Within ML-r2SCAN with spin–orbit coupling, tetragonal PuRb2I5Cl (I4mm) is found to have a valence spin splitting coefficient α of 0.105 eV Å.
Within ML-r2SCAN with spin–orbit coupling, monoclinic C12H22Br2 (C2/c) is found to have a valence spin splitting coefficient α of 0.000 eV Å.